Output of a DFT surrogate for known or invented materials.

Task: estimate the ML-r²SCAN+D3 result for non-crystalline As10Ge25Se10Te55 (remark: a learned potential made the glass).
Answer: estimated bandgap without tail states 1.02 eV

Task: estimate the ML-HSE result for non-crystalline As13Sb15Se72 (remark: a learned potential made the glass).
Answer: estimated bandgap without tail states 1.73 eV